{"compound": "(010)-oriented Ag3Au3Si10P12 surface", "space_group": "Cmc21", "method": "ML-r2SCAN", "ionization energy [eV]": 5.0}
{"compound": "(310)-oriented K3YRh2Te6 surface", "space_group": "C2/m", "method": "ML-r2SCAN+rVV10", "ionization energy [eV]": 4.1}
{"compound": "(20-1)-oriented SrNi4O5 surface", "space_group": "C2/m", "method": "ML-r2SCAN+U", "ionization energy [eV]": 4.0}
{"compound": "(100)-oriented Sr2ScGaO5 surface", "space_group": "P21/c", "method": "ML-r2SCAN", "ionization energy [eV]": 5.7}